| compound | symmetry | method | absorptive part of the interband relative permittivity at 5 eV |
|---|---|---|---|
| Tb2Ca6Fe intermetallic | No. 225 | ML-r2SCAN | 2.4 |
| BaSrAgAu intermetallic | No. 216 | ML-r2SCAN | 4.7 |
| TiTa3Mo4 | P4/mmm | ML-r2SCAN | 19 |
| strontium palladium zinc antimonide Sr2Pd6ZnSb | No. 12 | ML-r2SCAN | 3.8 |
| La7AlCu3SiGe18 | Pbcm | ML-r2SCAN | 9 |
| FeCu2W7 | P4/mnc | ML-r2SCAN | 17 |
| Ti2PtZn2 intermetallic | No. 139 | ML-r2SCAN | 10 |
| barium platinum germanide BaPt3Ge | No. 107 | ML-r2SCAN | 5.8 |